Predictions of a model fitted to DFT (not first-principles results).

At the ML-r2SCAN level, MnNdN2 (Pmmn, No. 59) shows a formation energy of -1.2 eV per atom.

At the ML-HSE06 with spin–orbit coupling level, a GaAsP (P fraction 0.5)/GaAsP (P fraction 0.1875) heterostructure on a (001) InP substrate (remark: this method failed a lab check) shows a hole barrier from the first layer into the second of -0.1 eV.